Crystal & Functional & Remark & Mean bond length [Å] \\
\hline
56MgO–44SiO2 glass (mol%) & ML-r²SCAN+rVV10 & a learned potential made the glass & 1.87 \\
amorphous Fe70P15W7Ta8 & ML-DFT (r2SCAN) & a learned potential made the glass & 2.62 \\
amorphous In28Ga27Si27Zr18 oxide & ML-r²SCAN+rVV10 & a learned potential made the glass & 1.97 \\
Sb17Ge25Te45Se13 glass & ML-r²SCAN+rVV10 & a learned potential made the glass & 2.73 \\
Fe91Mo9 glass & ML-DFT (r2SCAN) & a learned potential made the glass & 2.62 \\
Ge26Si30Te44 glass & ML-r²SCAN+rVV10 & a learned potential made the glass & 2.54 \\
Ge26In39Te35 glass & ML-r²SCAN+rVV10 & a learned potential made the glass & 2.79 \\
amorphous Bi40Sb35Te25 & ML-r²SCAN+rVV10 & a learned potential made the glass & 2.93 \\
Al0.5Mg0.33Ba0.17O1.123N0.085 glass & ML-r²SCAN+rVV10 & a learned potential made the glass & 2.13 \\
Si0.62Zr0.22Al0.16O1.42N0.333 glass & ML-r²SCAN+rVV10 & a learned potential made the glass & 1.81 \\
Co73Ni21Zr6 glass & ML-DFT (r2SCAN) & a learned potential made the glass & 2.54 \\
amorphous B82Ti18 oxide & ML-r²SCAN+rVV10 & a learned potential made the glass & 1.52 \\
43.3ZnO–17In2O3–24.6SnO2–15.2MgO glass (mol%) & ML-r²SCAN+rVV10 & a learned potential made the glass & 2.07 \\
58.2SiO2–26.2Al2O3–9.2B2O3–6.4P2O5 glass (mol%) & ML-r²SCAN+rVV10 & a learned potential made the glass & 1.65 \\
As26Sb11Hf36Se27 glass & ML-r²SCAN+rVV10 & a learned potential made the glass & 2.66 \\
75.1ZnO–10.5In2O3–9.9SiO2–4.4SnO2 glass (mol%) & ML-r²SCAN+rVV10 & a learned potential made the glass & 2.00 \\
Ga7Ge4Te89 glass & ML-r²SCAN+rVV10 & a learned potential made the glass & 2.78 \\
amorphous Ni61Ti39 oxide & ML-r²SCAN+rVV10 & a learned potential made the glass & 2.00 \\
Fe68Si23P5Ta4 glass & ML-DFT (r2SCAN) & a learned potential made the glass & 2.58 \\
87SiO2–13TiO2 glass (mol%) & ML-r²SCAN+rVV10 & a learned potential made the glass & 1.64 \\
Ti50B50 glass & ML-DFT (r2SCAN) & a learned potential made the glass & 2.47 \\
Fe74Co17Zr9 glass & ML-DFT (r2SCAN) & a learned potential made the glass & 2.64 \\
Ge21In63S16 glass & ML-r²SCAN+rVV10 & a learned potential made the glass & 2.79 \\
22.1La2O3–44.3SiO2–12.1B2O3–21.5GeO2 glass (mol%) & ML-r²SCAN+rVV10 & a learned potential made the glass & 2.05 \\
W51B38Nb11 glass & ML-DFT (r2SCAN) & a learned potential made the glass & 2.61 \\
Zr0.95La0.05O0.947N0.686 glass & ML-r²SCAN+rVV10 & a learned potential made the glass & 2.18 \\
64.9SiO2–20.3B2O3–14.9K2O glass (mol%) & ML-r²SCAN+rVV10 & a learned potential made the glass & 2.02 \\
amorphous Zr58Sc42 oxide & ML-r²SCAN+rVV10 & a learned potential made the glass & 2.12 \\
77.4SnO2–15.1GeO2–7.5In2O3 glass (mol%) & ML-r²SCAN+rVV10 & a learned potential made the glass & 2.05 \\
Zr49Ni20P31 glass & ML-DFT (r2SCAN) & a learned potential made the glass & 2.86 \\
As61Ge19Te20 glass & ML-r²SCAN+rVV10 & a learned potential made the glass & 2.53 \\
W74Al26 glass & ML-DFT (r2SCAN) & a learned potential made the glass & 2.84 \\